ML-r2SCAN with hybrid band edges predicts that Si3Ge covered by SmLaO3 (remark: a learned potential made the glass; this method failed a lab check; 4f levels left out) has a conduction band discontinuity (SmLaO3 relative to Si3Ge) of 1.89 eV.
ML-r2SCAN with hybrid band edges gives amorphous Si0.7Sc0.3O1.59N0.18 on 4H-SiC (remark: a learned potential made the glass; this method failed a lab check) a conduction band discontinuity (Si0.7Sc0.3O1.59N0.18 relative to 4H-SiC) of 2.17 eV.
ML-r2SCAN with hybrid band edges predicts that amorphous Mg0.6Cd0.4O1 on GaN (remark: a learned potential made the glass; this method failed a lab check) has a conduction band discontinuity (Mg0.6Cd0.4O1 relative to GaN) of -0.87 eV.
ML-r2SCAN with hybrid band edges predicts that 4H-SiC covered by Ga0.8Be0.2O1.02N0.25 (remark: a learned potential made the glass; this method failed a lab check) has a conduction band discontinuity (Ga0.8Be0.2O1.02N0.25 relative to 4H-SiC) of -0.85 eV.